At the ML-r2SCAN level, amorphous SiO2/HfO2 with an oxide layer of 50% Ba and 50% W (remark: a learned potential made the glass; this method failed a lab check; the HfO2 is largely crystalline) shows a V<sub>th</sub> shift of -0.82 V. At the ML-r2SCAN level, a-SiO<sub>2</sub>/(Ta,Sm)O<sub>x</sub>/a-HfO<sub>2</sub> (Ta:Sm = 75:25 in the interlayer) (remark: a learned potential made the glass; this method failed a lab check; the HfO2 is largely crystalline) shows a V<sub>th</sub> shift of -0.19 V. At the ML-r2SCAN level, TaO_x-inserted amorphous SiO<sub>2</sub>/HfO<sub>2</sub> (remark: a learned potential made the glass; this method failed a lab check; the HfO2 is largely crystalline) shows a V<sub>th</sub> shift of -0.22 V. At the ML-r2SCAN level, a-SiO<sub>2</sub>/(La,V)O<sub>x</sub>/a-HfO<sub>2</sub> (La:V = 75:25 in the interlayer) (remark: a learned potential made the glass; this method failed a lab check; the HfO2 is largely crystalline) shows a V<sub>th</sub> shift of -0.50 V. At the ML-r2SCAN level, an amorphous SiO<sub>2</sub>/HfO<sub>2</sub> stack with an oxide layer whose cations are 50% lanthanum and 50% gadolinium at a combined areal density of 10.9×10¹⁴ cm⁻² (remark: a learned potential made the glass; this method failed a lab check; the HfO2 is largely crystalline) shows a V<sub>th</sub> shift of -0.56 V. According to ML-r2SCAN, a-SiO<sub>2</sub>/(Sc,Ce)O<sub>x</sub>/a-HfO<sub>2</sub> (Sc:Ce = 75:25 in the interlayer) (remark: a learned potential made the glass; this method failed a lab check; the HfO2 is largely crystalline) has a V<sub>th</sub> shift of -0.30 V. According to ML-r2SCAN, a-SiO<sub>2</sub>/(Be,Sr)O<sub>x</sub>/a-HfO<sub>2</sub> (Be:Sr = 75:25 in the interlayer) (remark: a learned potential made the glass; this method failed a lab check; the HfO2 is largely crystalline) has a V<sub>th</sub> shift of -0.31 V. At the ML-r2SCAN level, a-SiO<sub>2</sub>/(Nb,Tm)O<sub>x</sub>/a-HfO<sub>2</sub> (Nb:Tm = 50:50 in the interlayer) (remark: a learned potential made the glass; this method failed a lab check; the HfO2 is largely crystalline) shows a V<sub>th</sub> shift of -0.08 V. At the ML-r2SCAN level, a-SiO<sub>2</sub>/(Pa,Hg)O<sub>x</sub>/a-HfO<sub>2</sub> (Pa:Hg = 75:25 in the interlayer) (remark: a learned potential made the glass; this method failed a lab check; the HfO2 is largely crystalline) shows a V<sub>th</sub> shift of -0.46 V. At the ML-r2SCAN level, a-SiO<sub>2</sub>/(Gd,Zr)O<sub>x</sub>/a-HfO<sub>2</sub> (Gd:Zr = 50:50 in the interlayer) (remark: a learned potential made the glass; this method failed a lab check; the HfO2 is largely crystalline) shows a V<sub>th</sub> shift of -0.26 V. According to ML-r2SCAN, SnO_x-inserted amorphous SiO<sub>2</sub>/HfO<sub>2</sub> at a cation dose of 10.9×10¹⁴ cm⁻² (remark: a learned potential made the glass; this method failed a lab check; the HfO2 is largely crystalline) has a V<sub>th</sub> shift of -0.02 V. According to ML-r2SCAN, a-SiO<sub>2</sub>/(W,Gd)O<sub>x</sub>/a-HfO<sub>2</sub> (W:Gd = 75:25 in the interlayer) (remark: a learned potential made the glass; this method failed a lab check; the HfO2 is largely crystalline) has a V<sub>th</sub> shift of -0.22 V. At the ML-r2SCAN level, amorphous SiO2/HfO2 with an oxide layer of 50% Al and 50% Y (remark: a learned potential made the glass; this method failed a lab check; the HfO2 is largely crystalline) shows a V<sub>th</sub> shift of -0.17 V. According to ML-r2SCAN, amorphous SiO2/HfO2 with an oxide layer of 75% In and 25% Nd (remark: a learned potential made the glass; this method failed a lab check; the HfO2 is largely crystalline) has a V<sub>th</sub> shift of -0.28 V. According to ML-r2SCAN, SmO_x-inserted amorphous SiO<sub>2</sub>/HfO<sub>2</sub> (remark: a learned potential made the glass; this method failed a lab check; the HfO2 is largely crystalline) has a V<sub>th</sub> shift of -0.49 V. At the ML-r2SCAN level, a-SiO<sub>2</sub>/(Lu,U)O<sub>x</sub>/a-HfO<sub>2</sub> (Lu:U = 75:25 in the interlayer) (remark: a learned potential made the glass; this method failed a lab check; the HfO2 is largely crystalline) shows a V<sub>th</sub> shift of -0.14 V. According to ML-r2SCAN, a-SiO<sub>2</sub>/(C,Y)O<sub>x</sub>/a-HfO<sub>2</sub> (C:Y = 50:50 in the interlayer) (remark: a learned potential made the glass; this method failed a lab check; the HfO2 is largely crystalline) has a V<sub>th</sub> shift of -0.42 V. At the ML-r2SCAN level, amorphous SiO2/HfO2 with an oxide layer of U, at 3.6×10¹⁴ cations/cm² (remark: a learned potential made the glass; this method failed a lab check; the HfO2 is largely crystalline) shows a V<sub>th</sub> shift of -0.26 V. At the ML-r2SCAN level, amorphous SiO2/HfO2 with an oxide layer of 50% Nd and 50% Te (remark: a learned potential made the glass; this method failed a lab check; the HfO2 is largely crystalline) shows a V<sub>th</sub> shift of -0.57 V. At the ML-r2SCAN level, amorphous SiO2/HfO2 with an oxide layer of 50% Mo and 50% Pr (remark: a learned potential made the glass; this method failed a lab check; the HfO2 is largely crystalline) shows a V<sub>th</sub> shift of -0.40 V. At the ML-r2SCAN level, HoO_x-inserted amorphous SiO<sub>2</sub>/HfO<sub>2</sub> (remark: a learned potential made the glass; this method failed a lab check; the HfO2 is largely crystalline) shows a V<sub>th</sub> shift of -0.34 V. At the ML-r2SCAN level, amorphous SiO2/HfO2 with an oxide layer of 75% Sc and 25% W (remark: a learned potential made the glass; this method failed a lab check; the HfO2 is largely crystalline) shows a V<sub>th</sub> shift of -0.12 V. At the ML-r2SCAN level, a-SiO<sub>2</sub>/(Cs,Ta)O<sub>x</sub>/a-HfO<sub>2</sub> (Cs:Ta = 75:25 in the interlayer) (remark: a learned potential made the glass; this method failed a lab check; the HfO2 is largely crystalline) shows a V<sub>th</sub> shift of -1.68 V. At the ML-r2SCAN level, amorphous SiO2/HfO2 with an oxide layer of 50% Be and 50% Ta (remark: a learned potential made the glass; this method failed a lab check; the HfO2 is largely crystalline) shows a V<sub>th</sub> shift of 0.02 V.